Approximate values from a learned model for possibly hypothetical materials (not calculations):

compound	symmetry	case	method	remark	result
tetragonal NaNiP2O6 (100)	P42/nmc	-	ML-DFT (r2SCAN)	-	ionization energy 6.27 eV
orthorhombic ZnGa2S4	Imma	-	ML-r2SCAN and r2SCAN+rVV10	-	high-frequency dielectric constant ε_∞ 7.13
tetragonal AgCuCdSiSe4	I-4	substitutional phosphorus on the selenium site	ML-hybrid DFT (HSE06)	further charges may be stable	(0/−) level relative to the valence band maximum 0.64 eV
crystalline W3YC4/HfO2 stack, interfacial oxygen 7 nm⁻²	-	-	ML-DFT (r2SCAN)	a learned potential made the glass	unrelaxed work of separation 2.92 J/m²
glassy GaSbS (atomic ratio Ga:Sb:S = 58:28:14)	-	-	ML-r2SCAN+D3	a learned potential made the glass	formation energy per atom -0.24 eV atom⁻¹
rhombohedral La2NiAl	R3m	-	ML-DFT (r2SCAN)	-	shear modulus G 9.6 GPa
orthorhombic La2Ag3Sb	Pmm2	-	ML-r2SCAN+rVV10, quasi-harmonic to first order	-	mean linear thermal expansion coefficient at 300 K from r2SCAN 13.2 ppm/K
monoclinic Cu5Pd7	C2/m	neutral copper vacancy, copper-rich environment	ML-DFT (r2SCAN)	-	defect formation enthalpy ΔH_f 1.22 eV
Fe3AuGa2	P4/mmm	-	ML-DFT (r2SCAN)	-	free-carrier plasma frequency 4.84 eV
rhombohedral Al3O3N	R-3m	substitutional antimony on the nitrogen site	ML-hybrid DFT (HSE06)	further charges may be stable	(0/−) level relative to the valence band maximum 4.92 eV
RbLiGd2S4	Pbam	-	ML-r2SCAN and HSE06	-	static ε_r 12.7
triclinic Ba2Ag2TeSF2	P-1	-	ML-DFT (r2SCAN)	-	static ε_r 14.0
Hf3ZrO8	P1	Fe on Hf's site	ML-r2SCAN with HSE06 band edges	further charges may be stable	(0/−) level relative to the valence band maximum 1.20 eV
hexagonal CoAlO2	P63/mmc	neutral aluminum vacancy, aluminum-rich environment	ML-DFT (r2SCAN)	-	defect formation enthalpy ΔH_f 5.50 eV
trigonal CaY2MgTeRh2O12 (0001)	P-31c	-	ML-DFT (r2SCAN)	-	E_surf 0.92 J/m²
Pt (110) (Fm-3m) on MoS2 (0001) (R3m)	-	-	ML-r2SCAN+rVV10	this method failed a lab check	work of separation W_sep 1.45 J/m²
triclinic Gd2TaO5	P-1	-	ML-hybrid DFT (HSE06)	-	predicted band gap 1.58 eV
trigonal Sr7Mg4Cd13As16	P-3m1	substitutional germanium on the arsenic site, at the defect's most favorable μ limit	ML-r2SCAN+rVV10 with HSE06 band edges	further charges may be stable	defect formation energy E^f for a mid-gap Fermi level 0.40 eV
orthorhombic BaSc3Ru	Pmmm	-	ML-DFT (r2SCAN)	-	incompressibility 38.5 GPa
monoclinic ZrBeSn (100)	C2/m	-	ML-DFT (r2SCAN)	-	E_surf 1.33 J/m²
monoclinic Co5Ir (110)	Cm	-	ML-DFT (r2SCAN)	-	E_surf 2.50 J/m²
monoclinic Co2Ni2Rh (100)	C2/m	-	ML-DFT (r2SCAN)	-	WF 4.68 eV
tetragonal VFe3Co4	P4bm	-	ML-DFT (r2SCAN)	-	resistivity ρ at 300 K 12.9 uOhm cm
MoS2 (0001) (P63/mmc) covered by K3Bi (0001) (P63/mmc)	-	-	ML-r2SCAN+rVV10 with HSE06 band edges	-	E_v(K3Bi) - E_v(MoS2) 1.08 eV
orthorhombic Hf6VIr2Pd24	Pnma	-	ML-DFT (r2SCAN)	-	predicted band gap 0.00 eV
AcNiPt	P6/mmm	-	ML-DFT (r2SCAN)	-	incompressibility 104 GPa
hexagonal TaGe2 (11-21)	P6422	-	ML-RPBE	-	hydrogen adsorption energy calculated with the RPBE functional -0.10 eV
P6/mmm BaAg5(0001) on Cmc21 Si2N2O(010)	-	-	ML-r2SCAN+rVV10 with HSE06 band edges	this method failed a lab check	φ_Bn 4.02 eV
Zn2TeS4	I4/m	(121) surface	ML-DFT (r2SCAN)	-	E_surf 0.26 J/m²
4H-SiC channel with a NbO1.52N0.65 dielectric	-	-	ML-r2SCAN with hybrid band edges	a learned potential made the glass; this method failed a lab check	electron tunneling barrier -0.73 eV
NaTaO3/NaTa0.25Nb0.75O3 heterostructure (substrate: KTa0.25Sb0.75O3(001))	-	-	an ML model of a dielectric-dependent hybrid with spin–orbit coupling	this method failed a lab check	E_v(NaTaO3) - E_v(NaTa0.25Nb0.75O3) -0.17 eV
W(110) on ZnGa2O4(001) (spinel structure)	-	-	ML-r2SCAN+rVV10 with HSE06 band edges	-	φ_Bn 0.63 eV